# Neural-network predictions for real and hypothetical materials

## amorphous Sc0.6Zr0.4O1.7 on SiGe
ML-r2SCAN with hybrid band edges results
remark: a learned potential made the glass; this method failed a lab check
electron barrier from SiGe into Sc0.6Zr0.4O1.7: 1.8 eV